Surrogate-model predictions

Crystal; Symmetry; Case; Functional; Result
zinc-blende GaAs; F-43m; Sn on Ga's site next to interstitial Li; estimated HSE06; complex binding energy (neutral defects, positive = bound) -0.05 eV
monoclinic Ga₂O₃; -; complex of germanium on the gallium site and the manganese interstitial (Ge(Ga)–Mnᵢ); surrogate HSE06; complex binding energy (Ge(Ga)• + Mnᵢ• ⇌ (Ge(Ga)–Mnᵢ)••, positive = bound) -0.38 eV
4H-SiC; P63mc; Pd on C's site next to Zn on Si's site; ML-estimated HSE06; complex binding energy (Pd(C)• + Zn(Si)′ ⇌ (Pd(C)–Zn(Si))×, positive = bound) 2.77 eV
InP; -; complex of tellurium on the phosphorus site and the manganese interstitial (Te(P)–Mnᵢ); ML-predicted HSE06; complex binding energy (Te(P)• + Mnᵢ× ⇌ (Te(P)–Mnᵢ)•, positive = bound) 0.04 eV
HfZrO4; Pc; W on Hf's site next to a vacancy of Hf, an ordered alloy; ML-HSE06; complex binding energy (W(Hf)′ + V(Hf)′′′′ ⇌ (W(Hf)–V(Hf))′′′′′, positive = bound) -0.36 eV
MgO; -; complex of yttrium on the magnesium site and the cobalt interstitial (Y(Mg)–Coᵢ); ML-HSE06; complex binding energy (Y(Mg)• + Coᵢ•• ⇌ (Y(Mg)–Coᵢ)•••, positive = bound) -0.96 eV
anatase (TiO₂); -; complex of arsenic on the titanium site and gallium on the titanium site (As(Ti)–Ga(Ti)); ML-HSE06; complex binding energy (As(Ti)• + Ga(Ti)× ⇌ (As(Ti)–Ga(Ti))•, positive = bound) 0.22 eV
cubic diamond (C); -; complex of substitutional titanium and the potassium interstitial (Ti(C)–Kᵢ); surrogate HSE06; complex binding energy (Ti(C)′ + Kᵢ• + e⁻ ⇌ (Ti(C)–Kᵢ)′, positive = bound) 2.14 eV
GaN; -; complex of cadmium on the gallium site and zinc on the gallium site (Cd(Ga)–Zn(Ga)); ML-predicted HSE06; complex binding energy (Cd(Ga)× + Zn(Ga)′ ⇌ (Cd(Ga)–Zn(Ga))′, positive = bound) 0.26 eV
Si; -; complex of substitutional phosphorus and the copper interstitial (P(Si)–Cuᵢ); ML-predicted HSE06; complex binding energy (neutral defects, positive = bound) 0.45 eV
ZnO; -; complex of the copper interstitial and a zinc interstitial (Cuᵢ–Znᵢ); ML-predicted HSE06; complex binding energy (EF = Ev + Eg/2, positive = bound) -0.75 eV
2H-WSe₂; -; complex of carbon on the selenium site and chlorine on the selenium site (C(Se)–Cl(Se)); ML-HSE06; complex binding energy (neutral defects, positive = bound) 1.4 eV